{"formula": "Ga7AlSb8", "sg": "F-43m", "case": "interstitial Ga", "xc": "ML-r2SCAN+rVV10 with HSE06 band edges", "remark": "further charges may be stable", "(+/0) charge transition level above the VBM [eV]": 0.93}
{"formula": "GeMnO4Zn", "sg": "Pnma", "case": "(010) slab", "xc": "ML-r2SCAN", "E_vac − E_VBM [eV]": 5.08}
{"formula": "Ag3LiO6Ti2", "sg": "C2/m", "case": "Nb replacing Ti, in the growth environment that most promotes this defect", "xc": "ML-r2SCAN with HSE06 band edges", "remark": "further charges may be stable", "formation energy for EF in the middle of the band gap [eV]": 1.18}
{"formula": "LaAl0.5Sc0.5O3/Y0.5Bi0.5Al0.25Sc0.75O3 heterojunction on GdScO3(001)", "xc": "an ML model of a dielectric-dependent hybrid with spin–orbit coupling", "remark": "this method failed a lab check", "barrier height for holes going from LaAl0.5Sc0.5O3 to Y0.5Bi0.5Al0.25Sc0.75O3 [eV]": -1.03}
{"formula": "Ag2Al2Ga11Zn5", "sg": "C2221", "xc": "ML-r2SCAN", "estimated Eg [eV]": 0.00}
{"formula": "Ni4O24Ta7V", "sg": "P1", "xc": "ML-r2SCAN+U", "formation energy per atom [eV/atom]": -2.67}
{"formula": "Fm-3m Rh(111) on I4/mmm Ca2ZnN2(001)", "xc": "ML-r2SCAN+rVV10 with HSE06 band edges", "remark": "this method failed a lab check", "barrier height ΦBn [eV]": 1.13}
{"formula": "β-Al0.75In0.5Ga0.75O3/β-Al1.25In0.25Ga0.5O3 heterojunction on β-Al0.75Ga1.25O3(001)", "xc": "an ML model of a dielectric-dependent hybrid with spin–orbit coupling", "remark": "this method failed a lab check", "barrier height for electrons going from β-Al0.75In0.5Ga0.75O3 to β-Al1.25In0.25Ga0.5O3 [eV]": 0.69}